Machine-learning estimates, not calculations

NiB(110) (Cmcm)/AlB2(10-12) (P6/mmm) stack; ML-estimated r²SCAN+rVV10; work of separation 3.13 J/m²
ζ-Fe2N-structured W2C(111) with a CoAl(110) overlayer; ML-estimated r²SCAN+rVV10 (remark: this method has passed no lab check, and failed one on pairs that react); work of separation 3.53 J/m²
K2Se3(010) (Cmc21)/Sr2TiO4(001) (I4/mmm) stack; ML-estimated r²SCAN+rVV10; work of separation 0.49 J/m²
Pm-3m VRh3(100) on Pm-3m HfRu(100); ML-estimated r²SCAN+rVV10; work of separation 5.33 J/m²